# Surrogate-model predictions for known or invented materials

Formula & Space group & Method & Size of hydrostatic d [pC/N] \\
\hline
Ge3Te2S & P3m1 & ML-r²SCAN+rVV10 and r²SCAN & 35.22 \\
BaSr3Ti4O12 & R3 & ML-DFT-r2SCAN & 25.73 \\
IrOF & P3m1 & ML-r²SCAN+rVV10 and r²SCAN & 5.49 \\
BaSr3Bi2O & I4mm & ML-r²SCAN+rVV10 and r²SCAN & 12.66 \\
SrZn2OTe2 & R3m & ML-DFT-r2SCAN & 1.88 \\
SrV2Cu6Se2O13 & Fdd2 & ML-r²SCAN+U and HSE06 & 4.59 \\
Gd3CuPbS7 & P63 & ML-r²SCAN and HSE06 & 7.35 \\
NaAl(SO4)2 & P2 & ML-r²SCAN and HSE06 & 0.72 \\